Surrogate-model predictions for real and hypothetical materials (not first-principles results):

| Crystal | Functional | Remark | Estimated E_Tauc [eV] |
|---|---|---|---|
| amorphous Lu57Y24Si19 oxide | ML-r2SCAN with HSE06's shift | a learned potential made the glass; this method failed a lab check | 5.46 |
| melt-quenched amorphous Al36.4Na5.9O57.6 | ML-r2SCAN with HSE06's shift | a learned potential made the glass; this method failed a lab check | 5.35 |
| melt-quenched amorphous InGeSe (atomic ratio In:Ge:Se = 31:37:32) | ML-r2SCAN with HSE06's shift | a learned potential made the glass; this method failed a lab check | 0.35 |
| amorphous Al81P19 oxide | ML-r2SCAN with HSE06's shift | a learned potential made the glass; this method failed a lab check | 6.14 |
| melt-quenched amorphous Si–B–O–N (23.3 at.% Si, 14.3 at.% B, 51.2 at.% O and 11.2 at.% N) | ML-r2SCAN with HSE06's shift | a learned potential made the glass; this method failed a lab check | 5.84 |
| melt-quenched amorphous GeSiTeSe (atomic ratio Ge:Si:Te:Se = 31:15:19:35) | ML-r2SCAN with HSE06's shift | a learned potential made the glass; this method failed a lab check | 0.96 |
| amorphous Ge41Se43S16 | ML-r2SCAN with HSE06's shift | a learned potential made the glass; this method failed a lab check | 1.37 |
| melt-quenched amorphous GePTeS (atomic ratio Ge:P:Te:S = 15:10:27:48) | ML-r2SCAN with HSE06's shift | a learned potential made the glass; this method failed a lab check | 1.21 |
| melt-quenched amorphous Hf21.2La6.7Ta4.4Si1.3O66.3 | ML-r2SCAN with HSE06's shift | a learned potential made the glass; this method failed a lab check | 5.22 |
| melt-quenched amorphous InGaSe (atomic ratio In:Ga:Se = 53:14:33) | ML-r2SCAN with HSE06's shift | a learned potential made the glass; this method failed a lab check | 0.43 |
| melt-quenched amorphous TiGeAsTe (atomic ratio Ti:Ge:As:Te = 15:26:29:30) | ML-r2SCAN with HSE06's shift | a learned potential made the glass; this method failed a lab check | 0.85 |
| melt-quenched amorphous Si20Te13.3O66.7 | ML-r2SCAN with HSE06's shift | a learned potential made the glass; this method failed a lab check | 3.92 |